Compound & Space group & System & Functional & Remark & Result \\
\hline
Sr$_4$Ga$_7$PdAu$_{22}$ & #25 & - & ML-r2SCAN & without LO-TO splitting & ω$_{max}$(Γ) 220 cm^-1 \\
Dy(SeO3)Br & Pnma & Br and O on each other's sites, charge: 0 & ML-r2SCAN & - & antisite pair formation energy (nearby sites) 3.27 eV \\
P21/m ZrS3(001) on Pm-3n V3Ge(110) & - & - & ML-r²SCAN+rVV10 & this method failed a lab check & interfacial work of separation 3.80 J/m2 \\
Rb2K12Se7 & P-6 & Rb and K on each other's sites, charge: 0 & ML-r²SCAN+rVV10 & - & antisite pair formation energy (nearby sites) -0.05 eV \\
Mg$_{14}$ZrSn & #187 & (0001) slab & ML-r2SCAN & - & E$_{vac}$ − E$_F$ 3.76 eV \\
film of Ag(111) on rutile-type RuO$_2$(100) & - & - & ML-r²SCAN+rVV10 & this method failed a lab check & interfacial work of separation 1.25 J/m2 \\
Ru$_3$Cu on an a-HfSiO$_4$ substrate & - & - & ML-r2SCAN & a learned potential made the glass; this method failed a lab check & effective metal work function 4.49 eV \\
Ag$_2$GeS$_3$ & #44 & - & ML-HSE06 & - & predicted band gap 0.61 eV \\
Sc$_3$CdC & #221 & (310) slab & ML-r2SCAN & - & surface formation energy 1.62 J/m2 \\
KTaO$_3$/SrZrO$_3$ heterojunction grown on NdGaO$_3$(001) & - & - & an ML model of a dielectric-dependent hybrid + SOC & this method failed a lab check & conduction band discontinuity ΔE$_c$ (positive if higher in the second layer) 1.93 eV \\
Hf$_2$Se & #12 & (001) slab & ML-r2SCAN & - & H adsorption energy (r2SCAN) -0.87 eV \\
Si/Si0.9375Ge0.0625 on Si0.84375Ge0.15625(001) & - & - & ML-HSE06 + SOC & this method failed a lab check & conduction band discontinuity ΔE$_c$ (positive if higher in the second layer) 0.05 eV \\
Sn$_3$In & #221 & - & ML-r2SCAN & - & enthalpy of formation 0.15 eV per atom \\
SrBi$_2$Ta$_2$O$_9$(100) (Cmc2$_1$) on a CuGaO$_2$(01$\bar{1}$2) (R$\bar{3}$m) substrate & - & - & ML-r²SCAN+rVV10 & this method failed a lab check & interfacial work of separation 1.21 J/m2 \\
aluminum indium gallium arsenide AlInGa2As4 & I-42d, no. 122 & In-site vacancy (V_{In}), optimal growth conditions for forming the defect & ML-r²SCAN with HSE06 band edges & further charges may be stable & defect formation energy at mid-gap 2.72 eV \\
AgZnGaO$_3$ & #122 & temperature: 300 & ML-r²SCAN+rVV10 & - & lattice contribution to the thermal conductivity at 300 K (directional average, single isotope per element, r2SCAN + BTE) 1.67 W/(m K) \\
ordered Ba$_{0.5}$Sr$_{0.5}$Cu & #164 & - & ML-r2SCAN & - & shear modulus of elasticity 8.9 GPa \\
Cd$_3$(C$_4$O$_4$)$_2$(OH)$_2$ & #12 & - & ML-HSE06 & - & predicted band gap 3.68 eV \\
TiCoZnSb2 & R3m & (11-20) surface & ML-r²SCAN+rVV10 & - & E$_{vac}$ − E$_F$ 4.52 eV \\
PbS$_{10}$O$_2$H$_8$Br$_2$ & #12 & - & ML-r²SCAN+rVV10 & - & hole effective mass 3.18 m₀ \\
amorphous strontium aluminum oxynitride (Al/(Sr+Al) = 0.13, N/(N+O) = 0.12) & - & - & ML-r²SCAN+rVV10 & a learned potential made the glass & density (d) 4.33 g/cc \\
film of Al(001) on ZrO$_2$(101) (tetragonal zirconia type) & - & - & ML-r²SCAN+rVV10 & this method failed a lab check & interfacial work of separation 1.06 J/m2 \\
amorphous Ge33Sb13Te34S20 & - & - & ML-HSE06 & a learned potential made the glass & predicted energy gap excluding band tails 1.48 eV \\
BaSrZr$_2$TeS$_5$ & #26 & - & ML-r²SCANh & - & high-frequency dielectric constant 7.71 \\